These calculated values have been blurred a little, so none is exact

Q: What does approximate HSE06 give for Al on the Hf sublattice in the first coordination shell of the S-on-O substitution in monoclinic HfO2 in P21/c (remark: the host may rearrange around Al_Hf–S_O(+5); Al_Hf–S_O(+5) may not be converged; a level of Al_Hf–S_O may be missing)?
A: The ε(+5/+3) measured down from the conduction band edge is 4.98 eV.

Task: estimate the approximate HSE06 result for Be at a Ga site next to Mn substituting for Ga in wurtzite GaN.
Answer: pair binding energy (Be_Ga(-1) + Mn_Ga(0) → Be_Ga–Mn_Ga(-1)) -0.3 eV

Task: estimate the approximate HSE06 result for substitutional C on the Al site adjacent to interstitial O in α-Al2O3 in R-3c.
Answer: ε(+1/-1) above the valence band maximum 3 eV

Q: What does approximate HSE06 give for interstitial H beside an O_P substitution in zinc-blende GaP (remark: at or just beyond a band edge in HSE06)?
A: The transition level for 0/-2 relative to the VBM is 2.36 eV.

Q: What does approximate HSE06 give for the Ca_Zr-Ge_Zr pair in monoclinic ZrO2 (remark: the host may rearrange around Ca_Zr–Ge_Zr(0); the host may rearrange around Ca_Zr(0))?
A: The binding energy (positive if they attract) (between neutral defects) is 1.26 eV.

Q: What does approximate r2SCAN give for migration of interstitial lithium in SiC in P63mc (4H, charge +1)?
A: The migration barrier (within the (0 0 1) plane) is 2.22 eV.

Q: What does approximate HSE06 give for B on the Al sublattice in the first coordination shell of substitutional Y on the Al site in wurtzite AlN?
A: The complex binding energy for total charge -1 is 0.4 eV.

Q: What does approximate HSE06 give for C on Si's site next to interstitial Co in diamond cubic Si in Fd-3m?
A: The Fermi-level-dependent binding energy at the valence band's top is -0.06 eV.

Task: estimate the approximate HSE06 result for the nearest-neighbour configuration of the P-on-Si substitution and substitutional B on the Si site in α-quartz SiO2.
Answer: energy gain upon B_Si(-1) + P_Si(+1) → B_Si–P_Si(0) 1.44 eV

Task: estimate the approximate HSE06 result for the Y_Ga–V_Ga complex carrying total charge -3 in GaAs (zinc-blende).
Answer: rate-limiting migration barrier (in all three dimensions) 2.23 eV

Q: What does approximate HSE06 give for a vacancy on the Hf site next to a H atom at an interstitial site in HfZrO4 in Pc (an ordered alloy) (remark: v_Hf–H_i(-5) may not be converged; v_Hf can rearrange into a lower defect)?
A: The binding energy of the pair in charge state -5 is -0.07 eV.

Task: estimate the approximate HSE06 result for the Ge_Si-V_N pair in β-Si3N4.
Answer: defect-pair binding energy for Ge_Si(0) + v_N(+1) → Ge_Si–v_N(+1) 0.68 eV